Estimates from a network trained on simulations for materials that may not exist.

| crystal | symmetry | case | functional | remark | result |
|---|---|---|---|---|---|
| PbZrxSn1−xO3 (x = 0.75)–LaxY1−xScO3 (x = 0.5) heterointerface, strained to SrZrO3 (001) | - | - | an ML model of a dielectric-dependent hybrid with spin–orbit coupling | this method failed a lab check | electron barrier from the first layer into the second 2.02 eV |
| Fm-3m LiF (100)/P63mc InN (11-20) heterojunction | - | - | ML-r2SCAN+rVV10 with HSE06 band edges | - | valence offset (film less substrate) -4.27 eV |
| La2Pd12Cu5 | R-3m | - | ML-DFT-r2SCAN | - | predicted band gap 0.00 eV |
| CaAu2O4 | I41/a | S_O defect | ML-r2SCAN with HSE06 band edges | further charges may be stable | transition level above valence band (0/-1) 3.14 eV |
| amorphous C44B30N26 at 2.727 g/cm³ | - | - | ML-r2SCAN+rVV10 | a learned potential made the glass | Young's modulus 385 GPa |
| amorphous La0.9Sc0.1O1.09N0.27 on SiGe | - | - | ML-r2SCAN with hybrid band edges | a learned potential made the glass; this method failed a lab check | electron barrier 1.36 eV |
| In2O3-ZnO-SnO2 glass (29.3 mol% ZnO and 8.1 mol% SnO2, balance In2O3) | - | - | ML-r2SCAN+rVV10 | a learned potential made the glass | formation energy -1.74 eV/atom |
| BL Zr5As2Te4 | - | - | ML-r2SCAN+rVV10 | this method failed a lab check | work of separation 0.382 J/m² |
| wurtzite-derived Zn3MoN4 | - | N_Zn defect | ML-DFT-HSE06 | further charges may be stable | transition level above valence band (0/-1) 1.69 eV |
| single-layer HfS2 supported on HfSiS | - | - | ML-r2SCAN+rVV10 with HSE06 band edges | this method failed a lab check | electron barrier 0.25 eV |
| BL CuI2O6 | - | - | ML-r2SCAN+rVV10 | this method failed a lab check | work of separation 0.712 J/m² |
| K2LiSb3O9 | P-3 | (01-12) surface, from the bulk band edges | ML-DFT-r2SCAN | - | ionization potential 6.84 eV |